Q: What does ML-r2SCAN+U give for Cu3Mn3O8 in P43212?
A: The elastic constant C13 is 132 GPa.